# Machine-learning estimates for possibly hypothetical materials

At the ML-RPBE level, the intermetallic Mn<sub>2</sub>IrAl (112) surface (#119) shows an E<sub>ads</sub>(H) from RPBE of -0.51 eV.
At the ML-RPBE level, the Y<sub>2</sub>BiSbO<sub>8</sub> (131) surface (#65) shows a ΔE_NH<sub>2</sub>* (RPBE) of -0.20 eV.
At the ML-r²SCAN level, a (11-20)-oriented surface of terbium manganese copper phosphide Tb<sub>2</sub>Mn<sub>3</sub>Cu<sub>9</sub>P<sub>7</sub> (#174) shows a H adsorption energy (r2SCAN) of -0.64 eV.
According to ML-RPBE, a (031)-oriented surface of silver selenide AgSe<sub>2</sub> (#58) has an E<sub>ads</sub>(H) from RPBE of 0.18 eV.
At the ML-RPBE level, the intermetallic Y<sub>5</sub>Al<sub>3</sub> (0001) surface (#193) shows an E<sub>ads</sub>(O) from RPBE of -3.16 eV.
At the ML model of the study of adsorption in HSE06+D4 (starting from r2SCAN's structures) level, a (110)-oriented surface of copper aluminum magnesium phosphide CuAlMgP<sub>4</sub> (#74) shows an adsorption energy of hydrogen from HSE06 with the D4 dispersion correction of -0.46 eV.
At the ML model of the study of adsorption in HSE06 (starting from r2SCAN's structures) level, the ZrGeO<sub>4</sub> (100) surface (#141) shows a CO adsorption energy (HSE06) of -0.30 eV.
According to ML-RPBE, the intermetallic NiPt<sub>3</sub>Zn<sub>4</sub> (101) surface (#139) has an E<sub>ads</sub>(N) from RPBE of 1.07 eV.
At the ML-RPBE level, the (0001) surface of KLi2Au3As2 (R-3m) shows an E<sub>ads</sub>(H) from RPBE of 0.76 eV.
According to ML-RPBE, the Ti<sub>3</sub>(CN<sub>2</sub>)<sub>4</sub> (10-10) surface (#194) has a ΔE_CO* (RPBE) of -0.50 eV.
According to ML-RPBE, a (110)-oriented surface of iron antimonide FeSb (#221) has an E<sub>ads</sub>(H) from RPBE of -0.09 eV.
According to ML-r²SCAN, the Ba<sub>2</sub>Y<sub>2</sub>ZrScN<sub>4</sub> (100) surface (#26) has a H adsorption energy (r2SCAN) of -1.09 eV.